# ML estimates for real and hypothetical materials

ML-r2SCAN+rVV10 run on magnesium aluminum telluride (MgAl₂Te₄) (I4̄, no. 82) finished: r2SCAN-BTE orientationally averaged lattice thermal conductivity at 300 K in the isotopically pure limit = 5.1 W/(m·K)